None of the values below was calculated or measured; each is a machine-learned estimate of what the named method would yield. Some random noise has been added.

Method: ML-hybrid DFT (HSE06); property: association energy for neutral defects (> 0 is attractive); structure: the $\mathrm{As_{N}}$-$\mathrm{Au_{i}}$ complex in wurtzite GaN; value: about 0.0 eV.
The table lists the ML-hybrid DFT (HSE06) complex binding energy for neutral pair from neutral constituents (energy cost of separating the pair) for substitutional phosphorus on the oxygen site next to an interstitial tungsten atom (P_O–W_i) in beta-Ga2O3 as about 2.4 eV.
According to ML-DFT (r2SCAN), the segregation energy per dopant atom for Mo on Si(110) with substitutional Ga on the Si site at the interface (remark: an idealized interface) equals -0.84 eV.
In the ML-hybrid DFT (HSE06) description of the InV cluster in α-germanium with an extra C atom between lattice sites attached, the attachment energy (one extra neutral interstitial joining a neutral cluster, positive if bound) is about 4.16 eV.
The ML-DFT (r2SCAN) interfacial segregation energy (energy at the preferred interface site, taking the semiconductor interior as zero) for one vanadium atom in an interstitial position at the interface between Na (bcc) and Si(110) (remark: an idealized interface) is -1.2 eV.
ML-hybrid DFT (HSE06) | the Ba-C pair (Ba_Ga–C_P) in zinc-blende GaP (No. 216) | pair binding energy for neutral pair from neutral constituents (energy cost of separating the pair) | about 0.68 eV
For the binding energy (positive if they attract) (between neutral defects) of Zn on Ge's site next to interstitial Au in zinc-blende SiGe (F-43m, an ordered alloy), ML-hybrid DFT (HSE06) yields about 1.9 eV.
Applied to a P–S defect pair (P_N–S_N) in wurtzite GaN (P6_3mc, #186), ML-hybrid DFT (HSE06) gives the Eb (neutral defects, positive = bound) as about 0.8 eV.
For the binding energy (positive if they attract) (between neutral defects) for a zinc–zirconium defect pair (Zn_Si–Zr_Si) in Si-I, the ML-hybrid DFT (HSE06) value is 1.4 eV.
For the Bi(0001)/GaN(10-10) interface after the addition of 3.0 atoms/nm² of H (remark: this method failed its lab check), ML-r²SCAN+rVV10 gives the relaxed work of adhesion as 0.59 J/m^2.
At the ML-hybrid DFT (HSE06) level, the complex binding energy for neutral pair from neutral constituents (> 0 is attractive) for a vacancy of Sn next to Mg on Sn's site in rutile SnO2 (P42/mnm) is -0.7 eV.
System: the Cr interstitial located at the SiGe(001)/Au (fcc) boundary (remark: an idealized interface); functional: ML-DFT (r2SCAN); segregation energy (minimum dopant energy over interface sites minus its energy within the semiconductor): -1.0 eV.
At the ML-hybrid DFT (HSE06) level, the binding energy of the complex (> 0 is attractive) for neutral pair from neutral constituents for a defect pair of the Na interstitial and the Sc interstitial in zircon (ZrSiO₄) is -0.2 eV.
Estimated complex binding energy (neutral pair from neutral constituents, > 0 is attractive) for substitutional Pd next to an interstitial Co atom (Pd_Ge–Co_i) in Ge (ML-hybrid DFT (HSE06)): 1.76 eV.
Checked the ML-hybrid DFT (HSE06) binding energy (positive if they attract) (between neutral defects) for the P$_{Zr}$–Ag$_{i}$ center in tetragonal zirconium orthosilicate (ZrSiO$_4$) (I4$_1$/amd, tetragonal) and got 3.5 eV.
For Ta<sub>2</sub>B(101) covered first with 11.5 atoms of Zr per square nanometre and then with Ag(001) (remark: this method has passed no lab check, and failed one on pairs that react), the interfacial work of separation (both surfaces relaxed, impurity retained by the one that binds it more strongly) expected from ML-r²SCAN+rVV10 is 2.7 J/m^2.
Result for a film of Mo(110) on LaOCl(001) with 3.6 atoms of S per square nanometre at the interface (remark: this method failed a lab check: a work of adhesion's change between two substrates), ML-r²SCAN+rVV10 level, relaxed separation energy per unit area: 0.4 J/m^2.
As for Al<sub>3</sub>Sc(111)/Al-terminated Ta<sub>2</sub>AlC(0001) with 6.6e14 atoms/cm² of Ti between film and substrate (remark: not checked against measurements), the relaxed separation energy per unit area with ML-DFT (r2SCAN) comes out at 2.8 J/m^2.
